| compound | symmetry | case | theory | remark | result |
|---|---|---|---|---|---|
| tetragonal Mg2Zn5 | I4/mmm | - | ML-r2SCAN | - | interband ε2 (3 eV) 8.0 |
| rhombohedral Ru2Co4In8Al4Y15 | R3m | - | ML-r2SCAN | - | plasmonic quality −ε1/ε2 at 633 nm 0.03 |
| orthorhombic Mo2Bi2O9 | Pbcn | Sn substituting for Bi, optimal growth conditions for forming the defect | ML-r2SCAN with HSE06 band edges | further charges may be stable | formation energy with Fermi level at valence band top (charge -1) 3.83 eV |
| tetragonal Cd2Au4Ca | I4/mmm | - | ML-r2SCAN | - | width of hyperbolic range 0.000 eV |
| LaN(100)/Si(110) junction | - | - | ML-r2SCAN+rVV10 with HSE06 band edges | - | conduction offset (film less substrate) -0.87 eV |
| CeRe4Al2 | Cmmm | - | ML-r2SCAN | - | volume 17.4 Å³/atom |
| Y2CoSnRh | Cmmm | - | ML-r2SCAN | - | universal anisotropy index 0.51 |
| LaSrPt2 | Amm2 | - | ML-r2SCAN | - | cohesive energy 5.38 eV/atom |